# Approximate values from a learned model (not simulated directly)

Q: What does ML-r²SCAN give for Fr2RaAs2O6 [R-3m, No. 166]?
A: The electron band mass is 0.5 m_e.